{"compound": "SbIr3(PO4)6", "space_group": "R3", "method": "ML-r²SCAN", "hole mass [m_e]": 11.6}
{"compound": "monoclinic SrY₂Si₂Se₈", "space_group": "Cc", "method": "ML-r²SCAN", "hole mass [m_e]": 3.4}
{"compound": "triclinic C₂₀H₁₅Br₂NO", "space_group": "P1̄", "method": "ML-r²SCAN+rVV10", "hole mass [m_e]": 8.6}
{"compound": "cubic Co(PO₃)₂", "space_group": "Pa3̄", "method": "ML-r²SCAN+U", "hole mass [m_e]": 15.1}
{"compound": "orthorhombic Ni₂Mn₃O₈", "space_group": "Cmce", "method": "ML-r²SCAN+U", "hole mass [m_e]": 3.6}
{"compound": "orthorhombic La₃VO₇", "space_group": "Pnma", "method": "ML-r²SCAN", "hole mass [m_e]": 3.04}
{"compound": "AgSc2O2(PO4)", "space_group": "C2", "method": "ML-r²SCAN+rVV10", "hole mass [m_e]": 5.6}
{"compound": "tetragonal Al₁₀Se₁₉", "space_group": "P4₂/n", "method": "ML-r²SCAN+rVV10", "hole mass [m_e]": 3.02}
{"compound": "C13H10AtBiO", "space_group": "P-1", "method": "ML-r²SCAN+rVV10", "hole mass [m_e]": 4.2}
{"compound": "tetragonal NdGaCl₄", "space_group": "I4₁/amd", "method": "ML-r²SCAN+rVV10", "hole mass [m_e]": 1.45}
{"compound": "C15H15NO", "space_group": "P21", "method": "ML-r²SCAN", "hole mass [m_e]": 9.4}
{"compound": "monoclinic DyY₃S₆", "space_group": "P2₁/m", "method": "ML-r²SCAN+rVV10", "hole mass [m_e]": 0.75}